The following values are all machine-learning estimates of the named functional's results, rather than calculations or measurements. Some random noise has been added.

For the NiAl(110)/Ni2Si(210) (Co2Si structure) boundary decorated with phosphorus at an areal density of 2.4 nm^-2 (remark: not checked against measurements), the ML-DFT-r2SCAN relaxed work of separation (cost per unit area of detaching the film, with the impurity on the more favourable face) is 2.06 J/m².
The table lists the ML-DFT-r2SCAN dopant segregation energy (best interface site relative to the semiconductor interior, negative if the interface is preferred) for the nitrogen interstitial sitting between the a-Ca0.8Ge0.2O1.2 film and the SiGe(100) surface (remark: an idealized interface; a learned potential made the glass) as about -1.48 eV.
Property: dopant segregation energy (positive if the dopant prefers the semiconductor interior to every interface site); system: a single vanadium interstitial at the Cd/Si(111) interface (remark: an idealized interface); ML-DFT-r2SCAN value: about -0.9 eV.
For a system consisting of Cu(111) on YTaO4(010) (M′-fergusonite structure) with 1/4 ML of magnesium where the two meet (remark: this method failed a lab check: a work of adhesion's change between two substrates), the ML-r²SCAN+rVV10 work of adhesion (energy per area to part the interface into relaxed surfaces, leaving the impurity where the energy is lower) is 1.0 J/m².
Next is nickel on a lattice site adjacent to sulfur on a lattice site (Ni_Ge–S_Ge) in germanium, where ML-DFT-HSE06 puts the binding energy (positive if they attract) (between neutral defects) at 1.96 eV.
As for the Cl_i-N_O associate in rutile TiO2 (P4_2/mnm), the binding energy (positive if they attract) (between neutral defects) with ML-DFT-HSE06 comes out at 1.7 eV.
For the work of separation (relaxed separated slabs minus the joined interface, per unit area, with the impurity on its preferred side) for the interface between Ag(111) and ZrO2(001) (tetragonal zirconia structure) containing 9.3e14 fluorine atoms per square centimetre (remark: this method failed a lab check: a work of adhesion's change between two substrates), the ML-r²SCAN+rVV10 value is about 1.5 J/m².
In ML-DFT-r2SCAN, the impurity-modified work of separation associated with the Pt(001)/GaPO4(01-12) (berlinite structure) stack with 6.0 atoms of nitrogen per square nanometre between the layers (remark: not checked against measurements) is about 0.2 J/m².
ML-DFT-HSE06 | the defect in diamond cubic Si (Fd-3m) made by adding one manganese atom in an interstitial position to a vacancy decorated with four Se on adjacent substitutional sites | trap binding energy (last interstitial only, all species neutral, positive if trapped) | 0.3 eV
Result for substitutional boron at the interface of Si(111) with an overlayer of LaB6 (remark: an idealized interface), ML-DFT-r2SCAN level, interfacial dopant segregation energy: -0.6 eV.
